Estimated by a model fitted to DFT

formula, theory, remark, work of separation [J/m²]
hexagonal PtSn(10-10)/orthorhombic BaCO3(001) stack, surrogate r²SCAN+rVV10, this method failed a lab check: work of separation, 0.6
cubic LaSn3(111)/tetragonal MoO2(101) stack, surrogate r²SCAN+rVV10, -, 1.4
trigonal Ni2In3(10-10)/cubic BN(111)A stack, surrogate r²SCAN+rVV10, this method failed a lab check: work of separation, 2.1
CoAl(110)/Ti-terminated Ti3SiC2(0001), surrogate r²SCAN+rVV10, "this method has passed no lab check, and failed one on pairs that react", 4.7
C2/m Pt3Si(11-1) on P42/mnm MoO2(101), surrogate r²SCAN+rVV10, -, 2.7
cubic LuPd(111)/cubic HfW2(111) stack, surrogate r²SCAN+rVV10, -, 4
Ga(010) on BaO(110) (rock salt structure), surrogate r²SCAN+rVV10, this method failed a lab check: a work of adhesion's change between two substrates, 1.3
hexagonal Tl(0001)/hexagonal MnTe(0001) stack, surrogate r²SCAN+rVV10, this method failed a lab check: work of separation, 0.5
I4/mmm Sr2ZnN2(110) on R-3m CsICl2(01-12), surrogate r²SCAN+rVV10, -, 0.4
orthorhombic SrSn(010)/tetragonal Ni3P(101) stack, surrogate r²SCAN+rVV10, -, 2
cubic PbSe(100)/tetragonal Sr4As2O(001) stack, surrogate r²SCAN+rVV10, -, 0.8
P42/mnm RuO2(110) on I41md TaP(101), surrogate r²SCAN+rVV10, -, 2.7
Pm-3m TaIr3(100) on I41/amd YSi2(103), surrogate r²SCAN+rVV10, -, 5.5
P63/mmc C(0001) on Cmcm ZrSi2(010), surrogate r²SCAN+rVV10, -, 1
cubic SrSe(100)/cubic CaS(100) stack, surrogate r²SCAN+rVV10, -, 0.4
orthorhombic WP2(021)/hexagonal TaB2(10-12) stack, surrogate r²SCAN+rVV10, -, 2.9
F-43m AlAs(110) on R-3m RbLaSe2(10-14), surrogate r²SCAN+rVV10, -, 0.4
trigonal Zr5Te6(11-20)/cubic Rb2PtCl6(110) stack, surrogate r²SCAN+rVV10, this method failed a lab check: work of separation, 1.1
cubic LuS(100)/tetragonal CaWO4(001) stack, surrogate r²SCAN+rVV10, this method failed a lab check: work of separation, 1.4
trigonal BiPO4(10-10)/orthorhombic Na2PtO2(001) stack, surrogate r²SCAN+rVV10, -, 0.7
orthorhombic Ni2Ge(100)/cubic Nb3Au(100) stack, surrogate r²SCAN+rVV10, -, 3.9
tetragonal Ag2BaGeS4(100)/rhombohedral NaLuS2(0001) stack, surrogate r²SCAN+rVV10, -, 0.3
Cmcm VB(010) on P6/mmm ScB2(10-11), surrogate r²SCAN+rVV10, -, 4.6
Ti(0001) on C(110) (diamond structure), surrogate r²SCAN+rVV10, this method failed its lab check, 6.4